# A fitted model's guesses for real and hypothetical materials (not first-principles results)

crystal  functional  interface energy [J m-2]
Y3Si5–SiGe(001) interface  ML-DFT-r2SCAN  0.7
Pd3Pb on O-terminated diamond(111)  ML-DFT-r2SCAN  -0.9
Yb3Si5–c-BN(001) interface  ML-DFT-r2SCAN  3.7
ScB2–Si(111) interface, with Al segregated at the interface  ML-DFT-r2SCAN  1.1
FeGe–Ge(111) interface  ML-DFT-r2SCAN  1.3
ZrSi on ZnO(0001)  ML-DFT-r2SCAN  -2.3
ReB2 on Ge(110)  ML-DFT-r2SCAN  2.6
C49-TiSi2 on O-terminated diamond(110)  ML-DFT-r2SCAN  -3.4
ErSb–Si(001) interface, with Li segregated at the interface  ML-DFT-r2SCAN  0.9
ScAs–AlGaSb2(110) interface  ML-DFT-r2SCAN  0.8
ZrSi2–AlN(10-10) interface  ML-DFT-r2SCAN  1.8
Ti3AlC2–AlN(10-10) interface  ML-DFT-r2SCAN  0.3
Pd–AlN(000-1) interface  ML-DFT-r2SCAN  1.5
YRh–CdZnTe2(110) interface  ML-DFT-r2SCAN  -0.3
ZrBi–SiGe(110) interface  ML-DFT-r2SCAN  0.3
Pd2Ge–diamond(001) interface  ML-DFT-r2SCAN  4.7
HfSn–ZnTe(001) interface  ML-DFT-r2SCAN  0.5
Ti3SiC2 on CdSe(10-10)  ML-DFT-r2SCAN  -1.4
TiAl–Ge(001) interface  ML-DFT-r2SCAN  0.4
Zr3Cu4Si2 on GaP(001)  ML-DFT-r2SCAN  0.1
NbPd3–ZnTe(001) interface  ML-DFT-r2SCAN  0.7
Fe on AlGaN2(0001)  ML-DFT-r2SCAN  3.9
Ir–6H-SiC(0001) interface  ML-DFT-r2SCAN  0.1
NiSi–AlSb(001) interface  ML-DFT-r2SCAN  1.1